# Learned estimates of DFT results for materials that may not exist (not first-principles results)

We ran an ML model of a learned potential on melt-quenched amorphous GeAsS (atomic ratio Ge:As:S = 16:21:63) and found that its dens. is 2.70 g/cm^3.

We ran ML-r²SCAN+rVV10 with HSE06 band edges on Fd-3m La<sub>2</sub>Zr<sub>2</sub>O<sub>7</sub> (110) covered by Fm-3m LiF (100) and found that its valence band lineup (LiF measured from La<sub>2</sub>Zr<sub>2</sub>O<sub>7</sub>) is -2.93 eV.

When interstitial H in boron arsenide (BAs) (space group F-43m) is calculated with ML-HSE06 (remark: further charges may be stable), the (0/−) level relative to the valence band maximum is 1.06 eV.

We ran ML-r²SCAN+rVV10 with HSE06 band edges on the Rb vacancy in AlRb<sub>3</sub>P<sub>2</sub> (space group P-1) (remark: further charges may be stable) and found that its (0/−) level relative to the valence band maximum is 0.36 eV.

When strontium cyanamide (SrCN<sub>2</sub>) (space group R-3m) is calculated with ML-r²SCAN, the electronic dielectric permittivity ε<sub>el</sub> (r2SCAN meta-GGA) is 2.98.

When a single Zn ↔ Sn site swap in SnZn<sub>2</sub>Sc<sub>2</sub> (space group P4/mbm) (charge: 0) is calculated with ML-r²SCAN, the ΔE for site exchange of a nearby atom pair is 0.86 eV.

When Be-site Li in BeZn<sub>3</sub>Se<sub>4</sub> (space group P-43m) is calculated with ML-r²SCAN with HSE06 band edges (remark: further charges may be stable), the (0/−) level relative to the valence band maximum is 0.18 eV.

When IrHP<sub>4</sub>O<sub>12</sub> (space group P-1) is calculated with ML-r²SCAN, the effective mass (holes) is 8.6 mₑ.

When melt-quenched amorphous InGeTeSe (atomic ratio In:Ge:Te:Se = 27:43:28:2) is calculated with ML-r²SCAN+rVV10 (remark: a learned potential made the glass), the Young's modulus of elasticity is 43.3 GPa.

When 1L-SnS/Zn (0001) is calculated with ML-r²SCAN+rVV10, the energy per unit area to separate the interface into unrelaxed slabs is 0.54 J m⁻².

We ran ML-r²SCAN on SnTlPd (space group F-43m) and found that its formation energy per atom is -0.25 eV atom⁻¹.

We ran ML-r²SCAN on the (0001) surface plane of ScCo<sub>3</sub>U<sub>2</sub> (space group P6<sub>3</sub>/mmc) and found that its r2SCAN-calculated oxygen adsorption energy ΔE_O is -2.56 eV.

When Mg on In's site in In2AsP (space group R3m) (in the growth that favours it most) is calculated with ML-r²SCAN+rVV10 with HSE06 band edges (remark: further charges may be stable), the midgap formation energy is 0.57 eV.

We ran ML-r²SCAN on Mg2AlCo2P (space group P63mc) and found that its formation energy per atom is -0.34 eV atom⁻¹.

We ran ML-HSE06 on interstitial H in Mo<sub>4</sub>ThRb<sub>4</sub>O<sub>16</sub> (space group C2/c) (remark: further charges may be stable) and found that its (+/0) level relative to the valence band maximum is 3.77 eV.

We ran ML-r²SCAN on W<sub>5</sub>Os<sub>5</sub>In<sub>2</sub>Nb<sub>3</sub> (space group R-3m) and found that its G is 112 GPa.

When the (111) surface of K2BiPaO6 (space group P23) is calculated with an ML model of the study of adsorption in HSE06+D4 (starting from r²SCAN's structures), the ΔE<sub>ads</sub>(OH) at the HSE06-D4 level is 0.65 eV.

We ran ML-r²SCAN+rVV10 on melt-quenched amorphous Hf<sub>22.7</sub>Zr<sub>6.3</sub>Te<sub>4.3</sub>O<sub>66.7</sub> (remark: a learned potential made the glass) and found that its Young's modulus of elasticity is 127 GPa.

We ran ML-r²SCAN+U on Mn and W on each other's sites in Mn2W3O8 (space group P63mc) (charge: 0) and found that its ΔE for site exchange of a nearby atom pair is 2.19 eV.

When the (321) surface plane of Bi<sub>4</sub>Ni<sub>3</sub>Th<sub>3</sub> (space group I-43d) is calculated with ML-r²SCAN, the surface energy is 1.21 J m⁻².

When Ga-site Sn in GaAgSiS<sub>4</sub> (space group I-4) is calculated with ML-HSE06 (remark: further charges may be stable), the (0/−) level relative to the valence band maximum is 2.21 eV.

When a crystalline V<sub>3</sub>NbN<sub>4</sub> electrode on ZrO<sub>2</sub> is calculated with ML-r²SCAN (remark: a learned potential made the glass), the work per unit area to separate the interface without relaxation is 1.94 J m⁻².

We ran ML-r²SCAN+D3 on melt-quenched amorphous SbTeSe (atomic ratio Sb:Te:Se = 17:70:13) (remark: a learned potential made the glass) and found that its estimated band gap excluding tail states is 0.88 eV.

When melt-quenched amorphous Nb–Zr–O–N (16.3 at.% Nb, 15 at.% Zr, 64.6 at.% O and 4.1 at.% N) is calculated with ML-r²SCAN with HSE06's shift (remark: a learned potential made the glass; this method failed a lab check), the estimated E<sub>g</sub> (Tauc) is 3.88 eV.